Rough figures, taken from calculations and perturbed at random

With approximate HSE, we obtain for a hafnium atom occupying a silicon lattice site adjacent to a silicon-on-nitrogen antisite defect in beta-Si₃N₄ (P6₃/m, #176) a complex binding energy ((Hf_Si-Si_N)¹⁺ from Hf_Si⁰ + Si_N¹⁺, energy released on pairing) of -0.26 eV. With approximate HSE, we obtain for a niobium atom occupying a titanium lattice site adjacent to a hydrogen interstitial defect in anatase TiO₂ a complex binding energy (neutral defects, energy released on pairing) of -0.11 eV. Calculations on a lanthanum atom occupying a hafnium lattice site adjacent to a tungsten atom occupying a hafnium lattice site in m-HfO₂ with approximate HSE yield a complex binding energy ((La_Hf-W_Hf)²⁺ from La_Hf⁰ + W_Hf²⁺, energy released on pairing) of 0.53 eV. With approximate HSE, we obtain for a carbon atom occupying an aluminum lattice site adjacent to a hafnium atom occupying an aluminum lattice site in α-Al₂O₃ a complex binding energy (p-type limit, EF = Ev, energy released on pairing) of 0.16 eV. With approximate HSE, we obtain for a hydrogen interstitial defect adjacent to a hydrogen interstitial defect in zinc-blende ZnS (F-43m, #216) a complex binding energy (EF = Ev + Eg/2, energy released on pairing) of 1.52 eV. With approximate HSE, we obtain for a carbon atom occupying a nitrogen lattice site adjacent to a magnesium atom occupying a boron lattice site in h-BN (remark: C_N–Mg_B(-2) has rearranged away from the named sites) a complex binding energy ((C_N-Mg_B)²⁻ from C_N¹⁻ + Mg_B¹⁻, energy released on pairing) of 0.5 eV. Calculations on a carbon atom occupying a nitrogen lattice site adjacent to a lithium atom occupying an aluminum lattice site in 2H-AlN with approximate HSE (remark: C_N–Li_Al(+3) can rearrange into a lower defect; C_N–Li_Al can rearrange into a lower defect) yield a complex binding energy ((C_N-Li_Al)³⁺ from C_N¹⁺ + Li_Al¹⁺ + h⁺, energy released on pairing) of 5.48 eV. With approximate HSE, we obtain for a platinum-vacancy complex in diamond cubic Si a complex binding energy (p-type limit, EF = Ev, energy released on pairing) of 1.94 eV. With approximate HSE, we obtain for S on C's site next to interstitial C in C (Fd-3m) (remark: the host may rearrange around S_C–C_i(0)) a complex binding energy (neutral defects, energy released on pairing) of 5.86 eV. With approximate HSE, we obtain for Ti on Ga's site next to Zn on Ga's site in β-Ga2O3 (C2/m) a complex binding energy ((Ti_Ga-Zn_Ga)²⁺ from Ti_Ga¹⁺ + Zn_Ga¹⁺, energy released on pairing) of 0.17 eV. Calculations on a hafnium atom occupying a silicon lattice site adjacent to a silicon vacancy defect in quartz (SiO₂) (P3₂21, #154) with approximate HSE (remark: Hf_Si–v_Si can rearrange into a lower defect) yield a complex binding energy ((Hf_Si-Vac_Si)⁰ from Hf_Si⁰ + Vac_Si⁰, energy released on pairing) of 2 eV. With approximate HSE, we obtain for Mg on In's site next to a vacancy of O in bixbyite In2O3 (Ia-3) a complex binding energy (n-type limit, EF = Ec, energy released on pairing) of 0.96 eV. With approximate HSE, we obtain for a gallium atom occupying a cadmium lattice site adjacent to a phosphorus atom occupying a tellurium lattice site in zinc-blende CdTe (F-43m, #216) a complex binding energy ((Ga_Cd-P_Te)⁰ from Ga_Cd¹⁺ + P_Te¹⁻, energy released on pairing) of 0.7 eV. With approximate HSE, we obtain for a gallium atom occupying a zirconium lattice site adjacent to a magnesium atom occupying a zirconium lattice site in monoclinic ZrO₂ (P2₁/c, #14) (remark: the host may rearrange around Ga_Zr–Mg_Zr(0)) a complex binding energy ((Ga_Zr-Mg_Zr)⁰ from Ga_Zr⁰ + Mg_Zr⁰, energy released on pairing) of 0.66 eV. With approximate HSE, we obtain for a silicon atom occupying an yttrium lattice site adjacent to a zirconium atom occupying an yttrium lattice site in cubic Y₂O₃ a complex binding energy ((Si_Y-Zr_Y)²⁻ from Si_Y¹⁻ + Zr_Y¹⁻, energy released on pairing) of 0.17 eV. Calculations on a carbon atom occupying a nitrogen lattice site adjacent to a silicon atom occupying a gallium lattice site in wurtzite GaN (P6₃mc, #186) with approximate HSE yield a complex binding energy ((C_N-Si_Ga)¹⁺ from C_N⁰ + Si_Ga¹⁺, energy released on pairing) of 0.26 eV. Calculations on F on C's site next to interstitial N in 4H-SiC (P63mc) with approximate HSE (remark: F_C–N_i can rearrange into a lower defect; N_i can rearrange into a lower defect) yield a complex binding energy ((F_C-Nᵢ)¹⁺ from F_C¹⁺ + Nᵢ⁰, energy released on pairing) of 4.17 eV. With approximate HSE, we obtain for a carbon atom occupying a sulfur lattice site adjacent to an oxygen atom occupying a sulfur lattice site in 2H-MoS₂ (remark: C_S–O_S(0) has its parts in two layers) a complex binding energy (neutral defects, energy released on pairing) of 0.1 eV. With approximate HSE, we obtain for a fluorine atom occupying an oxygen lattice site adjacent to an oxygen vacancy defect in alpha-SnO a complex binding energy (neutral defects, energy released on pairing) of 0.11 eV. Calculations on a nitrogen atom occupying a phosphorus lattice site adjacent to a phosphorus-on-indium antisite defect in ZB InP with approximate HSE yield a complex binding energy (neutral defects, energy released on pairing) of 0.88 eV. With approximate HSE, we obtain for a nitrogen atom occupying an oxygen lattice site adjacent to a magnesium vacancy defect in B1 MgO (remark: N_O–v_Mg can rearrange into a lower defect) a complex binding energy ((N_O-Vac_Mg)²⁻ from N_O⁰ + Vac_Mg²⁻, energy released on pairing) of 0.36 eV. Calculations on a fluorine atom occupying an oxygen lattice site adjacent to a magnesium atom occupying a scandium lattice site in cubic Sc₂O₃ (Ia-3, #206) with approximate HSE yield a complex binding energy (neutral defects, energy released on pairing) of 5.46 eV. Calculations on an antimony atom occupying a silicon lattice site adjacent to a tin atom occupying a germanium lattice site in zinc-blende SiGe (alloy with ordered site occupancy) with approximate HSE (remark: Sn_Ge(0) can rearrange into a lower defect) yield a complex binding energy (neutral defects, energy released on pairing) of -0.19 eV. With approximate HSE, we obtain for a lanthanum atom occupying a hafnium lattice site adjacent to a lanthanum atom occupying a zirconium lattice site in HfZrO₄ (Pc, #7) (alloy with ordered site occupancy) a complex binding energy ((La_Hf-La_Zr)²⁻ from La_Hf¹⁻ + La_Zr¹⁻, energy released on pairing) of 0.23 eV. With approximate HSE, we obtain for an yttrium atom occupying a lanthanum lattice site adjacent to a zirconium atom occupying a lanthanum lattice site in hexagonal La₂O₃ a complex binding energy (Fermi level at the host's own trapped hole's level, energy released on pairing) of -0.12 eV. With approximate HSE, we obtain for a boron atom occupying a gallium lattice site adjacent to a sulfur atom occupying an arsenic lattice site in zinc-blende GaAs a complex binding energy ((B_Ga-S_As)¹⁺ from B_Ga⁰ + S_As¹⁺, energy released on pairing) of -0.2 eV. Calculations on a substitutional arsenic atom adjacent to a substitutional bismuth atom in diamond-cubic Ge with approximate HSE yield a complex binding energy ((As_Ge-Bi_Ge)⁰ from As_Ge¹⁺ + Bi_Ge¹⁺ + 2 e⁻, energy released on pairing) of 0.59 eV. With approximate HSE, we obtain for a zinc atom occupying a gallium lattice site adjacent to an indium vacancy defect in CuAu-type InGaAs₂ (alloy with ordered site occupancy) (remark: Zn_Ga–v_In(0) can rearrange into a lower defect; the host may rearrange around Zn_Ga–v_In(0); v_In can rearrange into a lower defect) a complex binding energy (neutral defects, energy released on pairing) of 0.78 eV. Calculations on a scandium atom occupying a titanium lattice site adjacent to a scandium atom occupying a titanium lattice site in tetragonal SrTiO₃ (I4/mcm, #140) with approximate HSE (remark: sensitive to the host's soft mode; the perfect host can distort, which the reference lacks) yield a complex binding energy ((Sc_Ti-Sc_Ti)⁰ from Sc_Ti¹⁻ + Sc_Ti¹⁻ + 2 h⁺, energy released on pairing) of 0.32 eV. With approximate HSE, we obtain for a hafnium vacancy defect adjacent to a hydrogen interstitial defect in zircon-type HfSiO₄ (remark: v_Hf(-4) may not be converged) a complex binding energy ((Vac_Hf-Hᵢ)³⁻ from Vac_Hf⁴⁻ + Hᵢ¹⁺, energy released on pairing) of 3.31 eV.